Estimated by a model fitted to DFT

Calculations on P at a Se site beside a B atom occupying a W site in 2H-WSe2 (space group P63/mmc) with ML-HSE06 (remark: shallow levels aren't counted) yield a 0/-1 charge-state transition energy above the VBM of 0.46 eV.

With surrogate HSE06, we obtain for a Cl_i interstitial beside Ti at a Ga site in wurtzite GaN (remark: shallow levels aren't counted) a transition level above valence band (+2/+1) of 1.78 eV.

With ML-HSE06, we obtain for a C-on-Si antisite next to a vanadium dopant on a C site in 4H-SiC (space group P6_3mc) (remark: shallow levels aren't counted) a transition level above valence band (+1/0) of 1.6 eV.

With ML-predicted HSE06, we obtain for a complex of In substituting for Si and an O_N substitution in beta-Si3N4 (remark: shallow levels aren't counted) a 0/-2 ionization level above the VBM of 4.57 eV.

With ML-predicted HSE06, we obtain for an interstitial Cu atom and substitutional Mo on the Hf site on neighbouring sites in monoclinic HfO2 (remark: shallow levels aren't counted) a transition level above valence band (+3/+2) of 2.37 eV.

Calculations on the first-neighbour pair formed by one Se atom in place of a host O atom and C substituting for O in monoclinic ZrO2 (space group P21/c) with estimated HSE06 (remark: shallow levels aren't counted) yield a transition level above valence band (+6/+4) of 2.54 eV.

With ML-HSE06, we obtain for the 1NN complex of S occupying one P site with substitutional Sn on the Ga site in zinc-blende GaP (remark: shallow levels aren't counted) a +2/0 thermodynamic level (from VBM) of 1.79 eV.

Calculations on a complex of Ga replacing an O atom and a Na interstitial in rutile GeO2 (space group P42/mnm) with estimated HSE06 (remark: shallow levels aren't counted) yield a transition level for +4/+2 relative to the VBM of 1.48 eV.

With estimated HSE, we obtain for the complex formed by vanadium at an interstitial site and a Ge-for-Si substitution in low quartz (SiO2) (remark: shallow levels aren't counted) a transition level above valence band (+1/0) of 4.8 eV.

With ML-HSE06, we obtain for C on O's site next to Ga on Zr's site in zircon-type ZrSiO4 (remark: shallow levels aren't counted) a +1/-1 level relative to the VBM of 3.57 eV.

Calculations on the nearest-neighbour configuration of one Sr atom in place of a host Al atom and substitutional Fe on the Al site in wurtzite AlN with estimated HSE06 (remark: shallow levels aren't counted) yield a thermodynamic charge transition level (+2/+1) from the valence band of 0.12 eV.

With ML-estimated HSE06, we obtain for Fe on La's site next to a vacancy of La in hexagonal La2O3 (space group P-3m1) (remark: shallow levels aren't counted) a E(-4/-6) − E_VBM of 5.09 eV.